Approximate values from a learned model for materials that may not exist (not first-principles results).

Task: estimate the ML-r²SCAN result for V4Ru3Fe (P4/mmm).
Answer: product of resistivity and electron mean free path along the least favourable axis 13 ×10⁻¹⁶ Ω m²

Q: What does ML-r²SCAN give for SrLaPtSi3 (Fmmm)?
A: The product of resistivity and electron mean free path along the least favourable axis is 94 ×10⁻¹⁶ Ω m².

Q: What does ML-r²SCAN give for orthorhombic Pd₅Ag₂Sb (Fmm2)?
A: The product of resistivity and electron mean free path along the least favourable axis is 19 ×10⁻¹⁶ Ω m².

Q: What does ML-r²SCAN+rVV10 give for Rb3Ca6Ce2ThS9 (C2/m)?
A: The product of resistivity and electron mean free path along the least favourable axis is 212 ×10⁻¹⁶ Ω m².

Q: What does ML-r²SCAN give for Ti3Ga2Cu20Pd6 (C2/m)?
A: The product of resistivity and electron mean free path along the least favourable axis is 29 ×10⁻¹⁶ Ω m².

Q: What does ML-r²SCAN give for Rh7Pt3 (C2/m)?
A: The product of resistivity and electron mean free path along the least favourable axis is 6 ×10⁻¹⁶ Ω m².

Q: What does ML-r²SCAN give for tetragonal HfTi₄Zn (P4/mmm)?
A: The product of resistivity and electron mean free path along the least favourable axis is 19 ×10⁻¹⁶ Ω m².

Task: estimate the ML-r²SCAN result for tetragonal Ba₂Pt₄Ga₃Rh (P-4m2).
Answer: product of resistivity and electron mean free path along the least favourable axis 59 ×10⁻¹⁶ Ω m²

Task: estimate the ML-r²SCAN result for Sm2Co2Ni (C2/m).
Answer: product of resistivity and electron mean free path along the least favourable axis 45 ×10⁻¹⁶ Ω m²

Q: What does ML-r²SCAN give for Cr3CS2 (R-3m)?
A: The product of resistivity and electron mean free path along the least favourable axis is 107 ×10⁻¹⁶ Ω m².

Q: What does ML-r²SCAN give for orthorhombic LaTi₂ (Cmcm)?
A: The product of resistivity and electron mean free path along the least favourable axis is 39 ×10⁻¹⁶ Ω m².

Task: estimate the ML-r²SCAN result for monoclinic Ca₂ScPt₂Ga₃ (Cm).
Answer: product of resistivity and electron mean free path along the least favourable axis 25 ×10⁻¹⁶ Ω m²